Neural-network predictions for known or invented materials

According to ML-r2SCAN with HSE06 band edges, PtAl2 on 4H-SiC(0001) (remark: this method failed a lab check) has an n-type Schottky barrier of 1.58 eV. According to ML-r2SCAN with HSE06 band edges, BAs(110) with a TiB overlayer (remark: this method failed a lab check) has an n-type Schottky barrier of 1.36 eV. At the ML-r2SCAN+rVV10 level, Ag1 I8 In1 Li1 Tl1 (space group P1) shows a CBM effective mass of 0.82 m0. According to an ML model of a dielectric-dependent hybrid + spin-orbit coupling, the BaHf0.75Ti0.25O3/LaYO3 heterojunction on LaScO3(001) (remark: this method failed a lab check) has a valence-band offset (BaHf0.75Ti0.25O3 minus LaYO3) of -0.10 eV. At the ML-DFT (r2SCAN) level, Ni2ZnGe3 (space group Pn-3m) shows a shear modulus G of 40.6 GPa. According to ML-DFT (r2SCAN), Cr1 In1 Mg1 S4 (space group P-1) has a predicted band-gap energy of 1.66 eV. At the ML-hybrid DFT (HSE06) level, Cs3 Sc3 Se8 U1 (space group R-3m) shows a predicted band-gap energy of 2.16 eV. At the ML-DFT (r2SCAN) level, the Ag5 Sr2 (101) surface (space group Ibam) shows an E_vac − E_F of 3.01 eV. At the ML-DFT (r2SCAN) level, Be2Ge (space group P-62m) shows a B_0 of 95 GPa. At the ML-DFT (r2SCAN) level, Ga4 O7 Sn1 (space group Pmn2_1) shows a CBM effective mass of 0.68 m0. At the ML-DFT (r2SCAN) level, Mo1 Nb1 Pt2 Si1 Sn1 (space group R3) shows a predicted band-gap energy of 0.00 eV. At the ML-r2SCAN with HSE06 band edges level, Ga2AsP(001) with a NiGe overlayer (remark: this method failed a lab check) shows an n-type Schottky barrier of 1.11 eV. According to ML-r2SCAN+rVV10, non-crystalline Ba0.37Al0.28B0.21Si0.14O1.38 (remark: a learned potential made the glass) has a ρ of 3.89 g/cm3. At the ML-r2SCAN+rVV10 level, Zn(0001) in contact with C-terminated W2C(110) (remark: this method failed a lab check) shows a work of separation of 1.76 J/m^2. At the ML-DFT (r2SCAN) level, the B2 Mg4 Sn1 (001) surface (space group I4/mmm) shows an E_vac − E_F of 4.02 eV. At the ML-DFT (r2SCAN) level, AlN(000-1) with an YIr overlayer shows a γ_int of 1.64 J/m^2.